Calculated results with some random noise added

* corundum (Al2O3), C_O: approximate HSE06 hybrid DFT charge-state transition level (-1/-2) referenced to the VBM 5.31 eV
* monoclinic HfO2 in P2_1/c, #14, Sc_Hf–Li_i pair: approximate HSE06 hybrid DFT charge-state transition level (+1/0) referenced to the VBM -0.3 eV
* monoclinic ordered Hf0.5Zr0.5O2 in Pc, #7, Sr_Hf, chemically ordered alloy: approximate HSE06 hybrid DFT (remark: the host may rearrange around Sr_Hf(+2); the host may rearrange around Sr_Hf(+1)) charge-state transition level (+2/+1) referenced to the VBM 0.79 eV
* w-AlN, B_Al–C_N pair: approximate HSE06 hybrid DFT (remark: B_Al–C_N(+3) has rearranged away from the named sites) charge-state transition level (+3/+2) referenced to the VBM 0.75 eV